Predictions of a model fitted to DFT (not calculations).

ML-r2SCAN meta-GGA predicts that Fe₃Mn deposited on HfO₂ (remark: a learned potential made the glass; this method failed a lab check) has an effective work function of 4.15 eV.